Surrogate-model predictions for materials that may not exist (not first-principles results):

Calculations on the junction between PbTiO3 and LaAl0.25Lu0.75O3, pseudomorphic on SrTiO3(001) with an ML model of a dielectric-dependent hybrid + SOC (remark: this method failed a lab check) yield a CBO (LaAl0.25Lu0.75O3 relative to PbTiO3) of 3.44 eV.